Estimated by a model fitted to DFT

When a cubic ThN(100)/monoclinic Sr2Ru3O10(10-1) junction is calculated with surrogate r2SCAN+rVV10, the interface separation energy is 5.33 J m⁻².
We ran surrogate r2SCAN+rVV10 on a hexagonal MoC(10-10)/trirutile-type MgTa2O6(100) junction (remark: this method failed a lab check: work of separation) and found that its interface separation energy is 0.82 J m⁻².
We ran surrogate r2SCAN+rVV10 on Cmcm YGe3(010) on P63/mmc Zr3Al3C5(0001) and found that its interface separation energy is 2.53 J m⁻².
When a CaF2-type NiSi2(110)/hexagonal Mg(0001) junction is calculated with surrogate r2SCAN+rVV10, the interface separation energy is 1.67 J m⁻².
We ran surrogate r2SCAN+rVV10 on a β-TeO3(11-20)/monoclinic HfS3(001) junction and found that its interface separation energy is 0.75 J m⁻².
We ran surrogate r2SCAN+rVV10 on a cubic SrPd2(111)/face-centered cubic Pb(110) junction and found that its interface separation energy is 1.9 J m⁻².
When a CrB-type TaB(010)/orthorhombic Cs2S3(110) junction is calculated with surrogate r2SCAN+rVV10 (remark: this method failed a lab check: work of separation), the interface separation energy is 1.25 J m⁻².
We ran surrogate r2SCAN+rVV10 on a hexagonal LaCu2(0001)/hexagonal CdSe(0001)A junction (remark: this method failed a lab check: work of separation) and found that its interface separation energy is 1.64 J m⁻².
When a film of CoAl(110) on rutile-structured SnO2(101) is calculated with surrogate r2SCAN+rVV10 (remark: this method failed a lab check: a work of adhesion's change between two substrates), the work of interfacial separation per unit area is 2.71 J m⁻².
We ran surrogate r2SCAN+rVV10 on a hexagonal Ru7B3(0001)/tetragonal FeNi(100) junction and found that its interface separation energy is 5.02 J m⁻².
We ran surrogate r2SCAN+rVV10 on a hexagonal Zn(0001)/tetragonal ZnSnAs2(110) junction (remark: this method failed a lab check: work of separation) and found that its interface separation energy is 0.81 J m⁻².
We ran surrogate r2SCAN+rVV10 on a MoSi2-type OsAl2(110)/tetragonal BaMoO4(001) junction and found that its interface separation energy is 0.89 J m⁻².
We ran surrogate r2SCAN+rVV10 on a film of Cu3Au(111) on CrB-structured NbB(010) (remark: this method has passed no lab check, and failed one on pairs that react) and found that its work of interfacial separation per unit area is 3.55 J m⁻².
When a tetragonal FeGa3(001)/half-Heusler YNiSb(100) junction is calculated with surrogate r2SCAN+rVV10, the interface separation energy is 2.46 J m⁻².
When a rutile-type CoF2(110)/cubic CdTe(110) junction is calculated with surrogate r2SCAN+rVV10, the interface separation energy is 0.68 J m⁻².
When a TiSi2(021) [Cmcm]/orthorhombic perovskite NaMgF3(001) junction is calculated with surrogate r2SCAN+rVV10 (remark: this method failed a lab check: work of separation), the interface separation energy is 0.39 J m⁻².